Learned estimates of DFT results for materials that may not exist.

We ran ML-r²SCAN on Sr2Yb2Ti10Ni30P7 [P3m1] and found that its electrical resistivity times electron mean free path (ρ·λ) for transport along the best axis is 24.7 ×10⁻¹⁶ Ω m².